Crystal & Space group & System & Method & Remark & Result \\
\hline
In₀.₁₂₅Al₀.₅₆₂₅Ga₀.₃₁₂₅P/AlP heterojunction, pseudomorphic on Al₀.₅Ga₀.₅P(110) & - & - & ML-HSE06+SOC & this method failed a lab check & valence band lineup (In₀.₁₂₅Al₀.₅₆₂₅Ga₀.₃₁₂₅P measured from AlP) 0.34 eV \\
RbBaSeF & P4/nmm & (101) surface, from the bulk band edges & ML-r²SCAN & - & ionization potential 3.99 eV \\
Pb₃Y & Pm3̄m & - & ML-PBEsol+SOC & - & ρ(300 K) 28.4 uOhm cm \\
Ca3Sc4O9 & C2/m & - & ML-r²SCAN & - & ΔHf -3.59 eV per atom \\
melt-quenched amorphous (Y₂O₃)₀.₄₂₉(SiO₂)₀.₅₇₁ & - & - & an ML model of a learned potential & - & specific mass 4.19 g/cm^3 \\
Na₃LuSc₂P₆Se₁₈ & P2₁ & - & ML-r²SCAN & - & clamped-ion permittivity ε∞ computed with the r2SCAN functional 6.08 \\
Cu alloyed with Hf (T = 700 K) & - & - & ML-r²SCAN & - & Gibbs free energy of grain boundary segregation -0.84 eV \\
melt-quenched amorphous (Y₂O₃)₀.₇₅(Al₂O₃)₀.₂₅ & - & - & ML-r²SCAN with HSE06's shift & a learned potential made the glass; this method failed a lab check & estimated Tauc gap 5.42 eV \\
ordered CdTe₀.₂₅Se₀.₇₅ & R3m & H at an interstitial site & ML-HSE06 & further charges may be stable & ε(+1/0) − Ev 0.92 eV \\
Ca₂Cs₂PBr₁₁ & Ibam & - & ML-r²SCAN+rVV10 & - & me* 1.08 m_e \\
melt-quenched amorphous (SiO₂)₀.₅₄₁(Sc₂O₃)₀.₁₇₆(MgO)₀.₂₈₂ & - & - & ML-r²SCAN & a learned potential made the glass & estimated Eg (with band tails) 4.30 eV \\
NbAgO₃ & P4/mcc & - & ML-r²SCAN & - & direction-averaged phonon thermal conductivity of the isotopically pure crystal at 300 K from the Boltzmann transport equation with r2SCAN 2.94 W m⁻¹ K⁻¹ \\
TiV2Si & Ama2 & - & ML-r²SCAN & - & shear modulus 66 GPa \\
Lu₂Ca₃O₆ & C2/m & - & ML-r²SCAN & - & shear modulus 71 GPa \\
MAX-phase V₂GaC(0001)/hexagonal Pm(0001) & - & - & ML-r²SCAN+rVV10 & this method failed a lab check & W_sep 3.21 J m⁻² \\
C₁₄H₄O₆ & P2₁/c & (001) surface & ML-r²SCAN & - & surface formation energy 0.12 J m⁻² \\